Output of a DFT surrogate for known or invented materials (not calculations).

## β-Al0.5In0.25Ga1.25O3/β-Al1.5In0.25Ga0.25O3 heterostructure grown on β-AlGaO3(010)
an ML model of a dielectric-dependent hybrid + SOC results
remark: this method failed a lab check
electron barrier from the first layer into the second: 0.8 eV

## β-Ga1.25Al0.75O3/β-Ga1.75In0.25O3 heterostructure grown on β-Al1.25Ga0.75O3(010)
an ML model of a dielectric-dependent hybrid + SOC results
remark: this method failed a lab check
electron barrier from the first layer into the second: -1.1 eV

## β-Al1.25In0.25Ga0.5O3/β-Ga1.5Al0.5O3 heterostructure grown on β-Al1.5In0.5O3(−201)
an ML model of a dielectric-dependent hybrid + SOC results
remark: this method failed a lab check
electron barrier from the first layer into the second: -0.5 eV

## PbHfO3/SrZrO3 heterostructure grown on PbSnO3(001)
an ML model of a dielectric-dependent hybrid + SOC results
remark: this method failed a lab check
electron barrier from the first layer into the second: 1.2 eV

## β-Ga1.5In0.5O3/β-Ga1.25Al0.75O3 heterostructure grown on β-Al0.5Ga1.5O3(001)
an ML model of a dielectric-dependent hybrid + SOC results
remark: this method failed a lab check
electron barrier from the first layer into the second: 1.0 eV

## KTaO3/LaScO3 heterostructure grown on NdScO3(001)
an ML model of a dielectric-dependent hybrid + SOC results
remark: this method failed a lab check
electron barrier from the first layer into the second: 2.5 eV

## YSc0.5Al0.5O3/SrTiO3 heterostructure grown on Na0.5Ag0.5SbO3(001)
an ML model of a dielectric-dependent hybrid + SOC results
remark: this method failed a lab check
electron barrier from the first layer into the second: -3.0 eV

## PbTi0.75Sn0.25O3/KNbO3 heterostructure grown on GdScO3(001)
an ML model of a dielectric-dependent hybrid + SOC results
remark: this method failed a lab check
electron barrier from the first layer into the second: -0.4 eV

## β-Al1.5In0.5O3/β-Al0.5In0.25Ga1.25O3 on β-AlIn0.25Ga0.75O3(001)
an ML model of a dielectric-dependent hybrid + SOC results
remark: this method failed a lab check
electron barrier from the first layer into the second: -0.6 eV

## BaZrO3/KNb0.5Ta0.5O3 heterostructure grown on K0.5Ag0.5NbO3(001)
an ML model of a dielectric-dependent hybrid + SOC results
remark: this method failed a lab check
electron barrier from the first layer into the second: -1.7 eV

## LaSc0.5Al0.5O3/PbHfO3 heterostructure grown on SrZr0.5Sn0.5O3(001)
an ML model of a dielectric-dependent hybrid + SOC results
remark: this method failed a lab check
electron barrier from the first layer into the second: -2.0 eV

## SrTi0.75Sn0.25O3/KSb0.25Ta0.75O3 heterostructure grown on LaScO3(001)
an ML model of a dielectric-dependent hybrid + SOC results
remark: this method failed a lab check
electron barrier from the first layer into the second: 0.0 eV

## Sr0.5Pb0.5Sn0.75Ti0.25O3/KNbO3 heterostructure grown on Ba0.5Pb0.5Hf0.25Sn0.75O3(001)
an ML model of a dielectric-dependent hybrid + SOC results
remark: this method failed a lab check
electron barrier from the first layer into the second: -1.6 eV

## Bi0.5La0.5InO3/SrTi0.75Zr0.25O3 heterostructure grown on NdScO3(001)
an ML model of a dielectric-dependent hybrid + SOC results
remark: this method failed a lab check
electron barrier from the first layer into the second: -1.0 eV

## SrHf0.5Ti0.5O3/KTa0.25Nb0.75O3 on BiScO3(001)
an ML model of a dielectric-dependent hybrid + SOC results
remark: this method failed a lab check
electron barrier from the first layer into the second: -1.5 eV

## β-In0.5Al1.5O3/β-Al1.25In0.25Ga0.5O3 heterostructure grown on β-Al0.75Ga1.25O3(−201)
an ML model of a dielectric-dependent hybrid + SOC results
remark: this method failed a lab check
electron barrier from the first layer into the second: -0.2 eV